At the ML-r2SCAN+U level, Ni2ZnPt3(PO4)6 in P1 shows a κph,min of 1.30 W/(m K).

According to ML-r2SCAN meta-GGA, Ni₂CaSb in P6₃/mmc (remark: probably metallic, and in good metals electrons carry most of the heat) has a κph,min of 0.755 W/(m K).

At the ML-r2SCAN meta-GGA level, LaPdGaAl₂ in P4/nmm (remark: probably metallic, and in good metals electrons carry most of the heat) shows a κph,min of 0.758 W/(m K).

At the ML-r2SCAN meta-GGA level, ScTi₄Fe₅ in P4/mmm (remark: probably metallic, and in good metals electrons carry most of the heat) shows a κph,min of 1.50 W/(m K).

At the ML-r2SCAN meta-GGA level, Ba₂MgGaAl₆ in R-3m (remark: probably metallic, and in good metals electrons carry most of the heat) shows a κph,min of 0.732 W/(m K).

At the ML-r2SCAN meta-GGA level, Ti₆In₂N in Fm-3m (remark: probably metallic, and in good metals electrons carry most of the heat) shows a κph,min of 1.01 W/(m K).

At the ML-r2SCAN meta-GGA level, CuAlGeSe₄ in C2 shows a κph,min of 0.580 W/(m K).

According to ML-r2SCAN meta-GGA, Cu5Sn2S7 in Cc (remark: probably metallic, and in good metals electrons carry most of the heat) has a κph,min of 0.752 W/(m K).

At the ML-r2SCAN meta-GGA level, MnGa₇Co₂Ge in Cmmm (remark: probably metallic, and in good metals electrons carry most of the heat) shows a κph,min of 0.93 W/(m K).

At the ML-r2SCAN meta-GGA level, Ta7V3InCo10Pd12 in P3m1 (remark: probably metallic, and in good metals electrons carry most of the heat) shows a κph,min of 0.95 W/(m K).

According to ML-r2SCAN meta-GGA, GaYCo₄P₄ in P4/mmm (remark: probably metallic, and in good metals electrons carry most of the heat) has a κph,min of 1.40 W/(m K).

At the ML-r2SCAN+U level, Sr₂CrAsO₆ in C2/m shows a κph,min of 1.60 W/(m K).